These calculated values have been blurred a little, so none is exact.

Density functional theory with approximate r2SCAN+rVV10 with HSE06 band edges puts the φBp for I4/mmm In(101) on C2/c Ta2O5(100) (remark: this method failed a lab check: a barrier's change between two metals on one substrate) at about 4.4 eV.
If you need the φBp for In (001)/1L MoSSe (Se side down) (remark: this method failed a lab check: a barrier's change between two contacts, against spectra), approximate r2SCAN+rVV10 with HSE06 band edges gives 1.33 eV.
In the case of crystalline Ta3NbN4 on amorphous ZrO2 with 4.5 O/nm² between them (remark: a learned potential made the glass; doubtful), the φBp from approximate r2SCAN with HSE06 band edges is 3.2 eV.
Based on approximate r2SCAN with HSE06 band edges, the φBp for the TiAl3/3C-SiC (110) contact (remark: this method failed its lab check) is estimated at 2.08 eV.
Here the φBp for the NbB/Si (110) contact (remark: this method failed its lab check) is given by approximate r2SCAN with HSE06 band edges as about 0.41 eV.
With the approximate r2SCAN with hybrid band edges functional, the hole injection barrier for a-La0.6Sc0.4O1.5/SiGe (remark: a learned potential made the glass; this method failed its lab check) works out to 2.58 eV.
Here the φBp for hexagonal C (0001) deposited on orthorhombic InPO4 (112) (remark: this method failed a lab check: a barrier's change between two metals on one substrate) is given by approximate r2SCAN+rVV10 with HSE06 band edges as 4.39 eV.
The approximate r2SCAN+rVV10 with HSE06 band edges number for the φBp of monoclinic MoO2 (10-1) deposited on rhombohedral LaAlO3 (0001) (remark: this method failed a lab check: a barrier's change between two metals on one substrate) is 3.06 eV.
The table lists the approximate r2SCAN+rVV10 with HSE06 band edges φBp for cubic ScS (100) deposited on cubic NaF (100) (remark: this method failed a lab check: a barrier's change between two metals on one substrate) as about 6.23 eV.
For the HfAl3/Ge (100) contact (remark: this method failed its lab check), we find the approximate r2SCAN with HSE06 band edges φBp to be 0.0 eV.
The φBp for Nb3Rh on N-terminated diamond(001) (remark: this method failed its lab check), according to approximate r2SCAN with HSE06 band edges, is 1.77 eV.
For crystalline WAlC2 on amorphous Al2O3 with 2 O/nm² between them (remark: a learned potential made the glass; doubtful), we find the approximate r2SCAN with HSE06 band edges φBp to be about 4.17 eV.
